| compound | symmetry | system | functional | remark | result |
|---|---|---|---|---|---|
| V(110)/ζ-Fe2N-structured Mo2C(111) | - | - | ML-r2SCAN+rVV10 | this method failed a lab check | separation work 4.75 J/m² |
| C26H38N2 | P-1 | evaluated at temperature T = 300 K | ML-r2SCAN+rVV10 | - | phonon thermal conductivity of the isotopically pure crystal 1.65 W/m·K |
| Cs5Te3 | I4/m | - | ML-hybrid DFT (HSE06) | - | estimated energy band gap 1.29 eV |
| Fm-3m Ag(111) on Fm-3m PbS(100) | - | - | ML-r2SCAN+rVV10 with HSE06 band edges | this method failed a lab check | φBn -0.21 eV |
| BTe | Fm-3m | B_Te + Te_B antisite pair, charge: 0 | ML-r2SCAN+rVV10 | - | energy cost of swapping two nearby atoms 3.21 eV |
| Cs3CeBi2Se6 | C2/m | at 300 K | ML-r2SCAN+rVV10 | - | phonon thermal conductivity of the isotopically pure crystal 1.06 W/m·K |
| GdYTe3 | R-3m | - | ML-r2SCAN+rVV10 | without LO-TO splitting | highest Γ-point phonon frequency 177 cm⁻¹ |
| TcCs2Cl5F | I4mm | - | ML-r2SCAN+rVV10 and HSE06 | - | static k value 5.14 |
| a-Bi–Sb–Te (7 at.% Bi, 19 at.% Sb and 74 at.% Te) | - | - | ML-r2SCAN+rVV10 | a learned potential made the glass | modulus of elasticity in tension 20.8 GPa |
| a-As–Sb–P–S (65 at.% As, 12 at.% Sb, 7 at.% P and 16 at.% S) | - | - | ML-DFT (r2SCAN) | a learned potential made the glass | low-frequency dielectric constant 20.1 |
| Cs3MoO(SH)S3 | Pmn21 | - | ML-r2SCAN+rVV10 | - | estimated energy band gap 2.15 eV |
| Ge3ZnS4 | Pmn21 | temperature: 300 | ML-DFT (r2SCAN) | - | isotopically pure average lattice thermal conductivity at 300 K (r2SCAN, BTE) 3.9 W/m·K |
| W–Fe amorphous alloy (67 at.% W and 33 at.% Fe) | - | - | ML-DFT (r2SCAN) | a learned potential made the glass; the modulus is about 15% above a fully relaxed glass's | modulus of elasticity in tension 201 GPa |
| rhombohedral AlF3(01-12)/tetragonal AgIn5Se8(001) interface | - | - | ML-r2SCAN+rVV10 | this method failed a lab check | ideal work of separation (W_sep) 0.21 J/m² |
| ZrTl2F6 | P4_2/mnm | - | ML-DFT (r2SCAN) | - | static k value 13.7 |
| C22H12Pt4 | C2/c | - | ML-r2SCAN+rVV10 | - | effective mass of electrons 1.11 m₀ |
| In0.125Ga0.875As0.625P0.375/InGaAs (In content 56.25%) interface, pseudomorphic on GaP0.8125Sb0.1875(001) | - | - | ML-HSE06 + spin-orbit coupling | this method failed a lab check | valence-band edge of In0.125Ga0.875As0.625P0.375 above that of In0.5625Ga0.4375As -0.37 eV |
| single-layer Bi2Te3/Ir(100) | - | - | ML-r2SCAN+rVV10 | - | work per unit area to rigidly separate the interface 2.86 J/m² |
| Ba2ZnUO6 | Fm-3m | (110) surface | ML-RPBE | - | RPBE adsorption energy of S 0.44 eV |
| Nb2Ta(101) slab | I4/mmm | - | ML-DFT (r2SCAN) | - | surface formation energy 2.59 J/m² |
| amorphous Ge31Sb6S63 | - | - | an ML model of a learned potential | - | ρ_mass 2.93 g cm⁻³ |
| CoSbO4 | I4_1md | - | ML-DFT (r2SCAN) | - | hole effective mass 2.16 m₀ |
| AlZnSbS(010) slab | Pna2_1 | - | ML-DFT (r2SCAN) | - | E_vac − E_VBM 5.17 eV |
| Ru3Sr2O8 | C2/m | - | ML-hybrid DFT (HSE06) | - | optical permittivity ε_opt 5.24 |
| a-Ti–Al–Ag–N (35 at.% Ti, 18 at.% Al, 12 at.% Ag and 35 at.% N) | - | - | ML-DFT (r2SCAN) | a learned potential made the glass | ΔEf -1.10 eV atom⁻¹ |
| HgAg2GeS4 | Pc | interstitial H atom (H_i) | ML-r2SCAN with HSE06 band edges | further charges may be stable | (0/+) level relative to the valence band maximum 1.53 eV |
| Na2Ti3Pm3C2 | R-3m | - | ML-DFT (r2SCAN) | - | enthalpy of formation -0.26 eV atom⁻¹ |
| amorphous Si63Ba17Al11Mg9 oxide | - | - | ML-DFT (r2SCAN) | a learned potential made the glass | low-frequency dielectric constant 6.84 |
| a-Si-Al-Ba-O-N (cation ratio Si:Al:Ba = 49:39:12, N/(N+O) = 0.52) | - | - | ML-r2SCAN+rVV10 | a learned potential made the glass | mass density ρm 3.38 g cm⁻³ |
| Sc(0001)/calcite-structured MgCO3(10−14) | - | - | ML-r2SCAN+rVV10 with HSE06 band edges | - | φBn 1.76 eV |
| MoNa2Se2S7O3 | P2_1 | - | ML-DFT (r2SCAN) | - | bulk modulus B0 13.4 GPa |
| Nb2Sc3Te3Br9(01-2) slab | P1 | from the bulk band edges | ML-r2SCAN+rVV10 | - | E_vac − E_VBM 5.52 eV |